None of the values below was calculated or measured; each is a machine-learned estimate of what the named method would yield. Some random noise has been added.

Modelling Sc5Si3 on Si(111) with the As_Si substitutional defect at the interface (remark: an idealized interface) with ML-estimated r2SCAN, one finds that the segregation energy (negative when the best interface site is more stable than a site inside the semiconductor) is -1.7 eV.
What does ML-estimated HSE06 give for the attachment energy (one extra neutral interstitial joining a neutral cluster, positive if bound) of silicon containing an extra O atom between lattice sites attached to a vacancy whose nearest neighbours include one S? about 2.44 eV.
In ML-estimated HSE06, the defect-defect binding energy associated with Nb at a site normally held by Ge and a single O vacancy side by side in quartz-type GeO2 (remark: all defects neutral) is -0.3 eV.
The best-site segregation energy for an extra Cu atom between lattice sites at the plane of contact between VGe2 and Si(111) (remark: an idealized interface), according to ML-estimated r2SCAN, is about -1.2 eV.
In ML-estimated HSE06, the neutral-state binding energy associated with the 1NN complex of P at a site normally held by Cu with substitutional Cl on the O site in cuprite Cu2O is about 0.7 eV.
In this work, the pair binding energy (energy of the isolated neutral defects minus that of the neutral pair) for an interstitial Zn atom and C at a site normally held by Si in adjacent positions in the hafnon, HfSiO4 lattice at the ML-estimated HSE06 level is 2.38 eV.
What does ML-estimated HSE06 give for the pair binding energy of substitutional C on the N site with one S atom in place of a host N atom as its nearest neighbour in bulk hexagonal BN (remark: all defects neutral)? 4.58 eV.
If ML-estimated r2SCAN+rVV10 is used for an overlayer of Bi(0001) on fluorite-type CoSi2(110) with 5.0 atoms/nm² of Cr at the buried interface (remark: this method has passed no lab check, and failed one on pairs that react), the resulting relaxed work of separation is 1.47 J/m².
According to ML-estimated HSE06, the pair binding energy (neutral charge states, negative if unbound) for Ba substituting for Ge in the first coordination shell of a single Na atom replacing Ge in SiGe (F-43m) equals 2.5 eV.
If you need the segregation energy (best interface site versus semiconductor bulk, negative values favour pile-up) for the Te_Si substitutional defect at the interface between Y3Si5 and SiGe(110) (remark: an idealized interface), ML-estimated r2SCAN gives -3.1 eV.
System: C occupying one Si site placed at the CaGe (CrB type)-on-Si(001) interface (remark: an idealized interface); functional: ML-estimated r2SCAN; bulk-to-interface transfer energy (dopant energy at the best interface site minus that in the semiconductor): 0.2 eV.
With the ML-estimated HSE06 functional, the sequential binding energy (energy with which the preformed neutral cluster holds one further neutral interstitial) for the defect in Si (Fd-3m) made by adding an interstitial Zn atom to a vacancy decorated with one Al on adjacent substitutional sites works out to 4.2 eV.
Applied to ThO2(111) (fluorite structure) covered first with C at 0.56 monolayer coverage and then with Rh(111) (remark: not checked against measurements), ML-estimated r2SCAN gives the relaxed separation work as 1.39 J/m2.
Estimated total binding energy (fully separated minus clustered, neutral charge states throughout) for the vacancy-dopant cluster BiBe3V in Si (ML-estimated HSE06): 6.49 eV.
For the interface between Al3Sc(111) and C49-type TiSi2(111) containing S at an areal density of 5.8 nm^-2 (remark: not checked against measurements), the relaxed film-substrate work of separation expected from ML-estimated r2SCAN is 1.04 J/m².
When SiGe (F-43m) containing Al substituting for Ge and the S interstitial as nearest neighbours is treated with ML-estimated HSE06, the defect-pair binding energy (all species neutral, positive for attraction) is 0.7 eV.
In this work, the neutral-pair binding energy (positive when the pair is more stable than its separate neutral parts) for a complex of substitutional In on the Ge site and an interstitial N atom at nearest-neighbour separation in SiGe at the ML-estimated HSE06 level is about 1.3 eV.
Within ML-estimated r2SCAN+rVV10, the relaxed work of separation for rhenium diboride-type ReB2(11-20) covered first with 2.7e14 F atoms per square centimetre and then with Ca(001) (remark: this method has passed no lab check, and failed one on pairs that react) comes to 3.0 J/m2.
